Estimates, from a fitted model

For each compound: ML-estimated formation energy [eV/atom]; ML-estimated room-temperature thermal conductivity [W m⁻¹ K⁻¹]; ML-estimated Debye temperature [K]; ML-estimated volume per atom [Å³]; ML-estimated polycrystalline bulk modulus [gigapascals]
Re<sub>0.94</sub>As<sub>0.06</sub>O<sub>2</sub>: -1.54 9.1 470 10.95 245
K<sub>2</sub>Zn<sub>2</sub>Te<sub>3</sub>: -0.87 1.02 170 32.7 23.0
La<sub>4</sub>NSe<sub>3</sub>Cl<sub>3</sub>: -2.42 1.24 220 25.4 57
Mo<sub>4</sub>Cl<sub>2</sub>O<sub>15</sub>: -1.27 2.13 250 15.81 28.4
RbBaZrF<sub>7</sub>: -3.92 1.10 260 16.30 33.5
GaBrO: -1.71 4.62 230 20.9 28.9
BiSe<sub>0.24</sub>S<sub>0.76</sub>I: -0.39 0.62 130 30.4 23.9
NbAl<sub>0.8</sub>Cu<sub>1.2</sub>: -0.27 17.7 380 14.64 162
HoOF<sub>0.99</sub>Br<sub>0.01</sub>: -4.24 4.44 400 13.07 143
Ni(AsF<sub>6</sub>)<sub>2</sub>: -2.22 2.46 260 12.86 20.4
Al<sub>2</sub>S: -0.62 26.4 470 18.57 66
Mg<sub>2</sub>MnO<sub>4</sub>: -2.63 6.3 670 10.30 153
LaO: -3.13 42.8 360 17.13 129
CoCu<sub>4</sub>Tb: -0.18 31.4 310 14.36 121
Ca<sub>2</sub>F<sub>13</sub>H<sub>4</sub>P: -2.83 1.25 310 11.41 29.3
ordered Sn<sub>0.5</sub>Ge<sub>0.5</sub>S<sub>2</sub>: -0.46 2.55 220 25.4 19.3
TiTe<sub>5</sub>: -0.39 5.9 150 30.8 27.0
N<sub>9</sub>H<sub>8</sub>: 0.15 4.05 290 9.26 8.8
Cs<sub>2</sub>KHoI<sub>6</sub>: -1.74 0.460 110 47.7 11.5
Ba2Pr: -0.01 5.9 120 51.9 12.9
La<sub>3</sub>Bi<sub>5</sub>O<sub>12</sub>: -2.21 1.17 270 16.87 64
PtBr<sub>4</sub>: -0.36 1.39 130 28.3 16.3
BaAlH<sub>5</sub>: -0.39 3.07 370 12.15 35.4
Ni<sub>0.49</sub>Au<sub>0.51</sub>: 0.03 80 240 13.95 176
Ce<sub>2</sub>P<sub>3</sub>In: -1.24 2.25 290 24.6 75
TlFeF<sub>3</sub>: -2.23 1.80 290 14.77 73
Na<sub>2</sub>PdBr<sub>6</sub>: -0.99 0.96 140 28.6 16.3
HfAl<sub>2</sub>O<sub>5</sub>: -3.58 7.4 600 10.72 182
Ti<sub>2</sub>SiCu: -0.52 20.3 470 14.56 134
Zn<sub>6</sub>Ge<sub>3</sub>PtO<sub>14</sub>: -1.74 2.93 390 12.14 124
P<sub>2</sub>MnO<sub>5</sub>: -2.33 3.34 410 12.87 56
Hg2C6: 0.50 27.0 220 15.74 44.0